Surrogate-model predictions

{"formula": "Cmc21 Bi2GeO5 (100) covered by Pnma NaMgF3 (010)", "xc": "ML-estimated r2SCAN+rVV10", "work of separation [J/m²]": 1.18}